Approximate values: calculated results with some random noise added.

The approximate PBE0 result for the transition level above valence band (0/-2) of interstitial O in β-Ga2O3 is about 3.95 eV.
For F on C's site next to a vacancy of Si in 4H-SiC (P63mc), the transition level above valence band (+2/+1) expected from approximate hybrid DFT (HSE06) is 0.66 eV.
For the complex formed by Y-site Ge and Y-site Al in bixbyite Y2O3, approximate DFT (r2SCAN) gives the transition level above valence band (+2/+1) as about 0.3 eV.
When the complex formed by Zr-site Ca and Zr-site Ca in monoclinic ZrO2 (remark: the host may rearrange around Ca_Zr–Ca_Zr(-1); the host may rearrange around Ca_Zr–Ca_Zr(-2)) is treated with approximate DFT (r2SCAN), the transition level above valence band (-1/-2) is about 0.1 eV.
Approximate hybrid DFT (HSE06) transition level above valence band (+2/0) for the complex formed by Ga-site Si and N-site O in hexagonal GaN: 2.99 eV.
